Rough figures, taken from calculations and perturbed at random

Calculations on the sulfur-titanium pair (S_{O}–Ti_{Hf}) in monoclinic HfO2 [P21/c] with approximate HSE06 yield a transition level ε(1-/0) measured from the VBM of 3.75 eV.